La$_4$O$_4$Se$_3$ (Amm2, orthorhombic) | ML-HSE06 | ε$_{inf}$ 6.49
Ca$_2$ScInS$_5$ (calcium scandium indium sulfide) (Cmc2$_1$, orthorhombic) | ML-r2SCAN | ε$_{inf}$ 5.99